* orthorhombic RuZnF₇(011) (space group C222₁, no. 20): ML-r2SCAN+rVV10 ionization potential (IP) 9.15 eV
* orthorhombic Hf₃Lu₂O₇S₂(010) (space group Pbcm, no. 57): ML-r²SCAN ionization potential (IP) 6.67 eV